# A fitted model's guesses for materials that may not exist (not first-principles results)

- Ba₂Li₆MgBi₂As₂ (space group Pm), temperature: 300: ML-r2SCAN+rVV10 average LTC at 300 K excluding isotope scattering, from r2SCAN Boltzmann transport calculations 1.64 W/m-K
- CsSbS₂ (space group Cm): ML-r2SCAN+rVV10 hole effective mass mh* 1.66 m_e
- Co2Rh3Sn (space group P-3m1): ML-DFT-r2SCAN shear modulus G 76 GPa
- ordered W₀.₅Mo₀.₅O₃ (space group Amm2), substitutional tantalum impurity at the tungsten site (Ta_W): an ML model of the study of a defect (r2SCAN, against HSE06's band edges) (remark: further charges may be stable) formation energy of the defect with the Fermi level at mid-gap, under growth conditions that favour it 0.98 eV
- β-In0.25Ga1.75O3/β-Al0.25In0.5Ga1.25O3 on β-Al0.75In0.5Ga0.75O3(−201): an ML model of a dielectric-dependent hybrid + SOC (remark: this method failed a lab check) conduction-band edge of the second layer above that of the first layer 0.08 eV
- Cu₂AgIn (space group Fm3̄m): ML-DFT-r2SCAN ΔEf 0.04 eV per atom
- La₂RhCu₂ (space group Cmcm): ML-DFT-r2SCAN predicted band gap 0.00 eV
- K₃AsO₄ (space group P222₁): ML-r2SCANh high-frequency dielectric constant 2.37
- Sc₃Co₄Zn (space group R3̄m): ML-DFT-r2SCAN compression modulus 104 GPa
- S₈H₆ClNbO₂ (space group P2₁2₁2₁): ML-r2SCAN+rVV10 effective mass of electrons 6.2 m_e
- amorphous silicon aluminum oxide (Si₀.₇₆Al₀.₂₄O₁.₈₈): ML-DFT-r2SCAN (remark: a learned potential made the glass) static k value 4.39
- Ca₅Si₂N₆ (space group Pmma): ML-DFT-HSE06 ΔEf -1.15 eV per atom
- Ni(111)/TeO₂(101) (paratellurite structure) stack: ML-r2SCAN+rVV10 with HSE06 band edges n-type barrier height 1.76 eV
- YGe₂N₃ (space group Cmce): ML-DFT-r2SCAN hole effective mass mh* 0.81 m_e
- amorphous Te-Se-Si-Ge (35 at.% Se, 21 at.% Si and 6 at.% Ge, balance Te): ML-r2SCAN+D3 (remark: a learned potential made the glass) predicted Eg excluding tail states 1.45 eV
- LaPdSb₂ (space group P4/nmm): ML-PBEsol + SOC bulk resistivity at room temperature 89 μΩ cm
- BaSrScWO₅N (space group Imm2): ML-DFT-r2SCAN predicted band gap 2.43 eV
- amorphous germanium gallium tin oxide (Ga/(Ge+Ga+Sn) = 0.27, Sn/(Ge+Ga+Sn) = 0.16): ML-DFT-r2SCAN (remark: a learned potential made the glass) static k value 9.0
- (110) Na₆HCl₅ surface (space group C2/m): ML-DFT-r2SCAN surface energy γ 0.31 J/m^2
- SrSnO₃/CaHfO₃ heterojunction (substrate: BaSn₀.₅Ge₀.₅O₃(001)): an ML model of a dielectric-dependent hybrid + SOC (remark: this method failed a lab check) conduction-band edge of the second layer above that of the first layer 2.53 eV
- amorphous SiC₀.₁₄₉N₀.₃₄₃ (ρ = 2.861 g/cm³): ML-DFT-r2SCAN (remark: a learned potential made the glass) static k value 16.1
- ordered In₀.₇₅Ga₀.₂₅P (space group P4̄3m), substitutional rhodium impurity at the gallium site (Rh_Ga), defect formation energy minimized over growth conditions: ML-r2SCAN with HSE06 band edges (remark: further charges may be stable) formation energy ΔEf with the Fermi level at the center of the bandgap 2.45 eV
- BL AuOBr: ML-r2SCAN+rVV10 (remark: this method failed a lab check) work of separation W_sep 0.257 J/m^2
- Tl4B2SeS7 (space group P-1), S on Tl's site, in the growth that favours it most: ML-r2SCAN with HSE06 band edges (remark: further charges may be stable) formation energy ΔEf with the Fermi level at the center of the bandgap 0.73 eV
- CaAuNO (space group Cm): ML-DFT-HSE06 predicted band gap 1.98 eV
- Mg₃NiO₄ (space group I4/mmm): ML-r2SCAN+U effective mass of electrons 4.0 m_e
- Al8Zn9Si12Ni3 (space group R-3m): ML-DFT-r2SCAN Drude plasma frequency 3.83 eV
- NASICON-type NaHf₂(AsO₄)₃, substitutional molybdenum impurity at the arsenic site (Mo_As): ML-DFT-HSE06 (remark: further charges may be stable) ε(+1/0) − Ev 4.00 eV
- amorphous zinc indium barium oxide (In/(Zn+In+Ba) = 0.32, Ba/(Zn+In+Ba) = 0.24): ML-r2SCAN+rVV10 (remark: a learned potential made the glass) energy of formation -1.94 eV per atom
- Ti₁₆Sn₃WO₄₀ (space group P1): ML-DFT-r2SCAN shear modulus G 94 GPa
- Bi₂NiIrO₆ (space group P2₁/c): ML-r2SCAN+U (remark: without LO-TO splitting) maximum zone-center phonon frequency (no LO-TO splitting) 620 cm^-1
- (211) ZnNiFeF₆ surface (space group P4₂nm), from the bulk band edges: ML-r2SCAN+U+rVV10 ionization energy 6.07 eV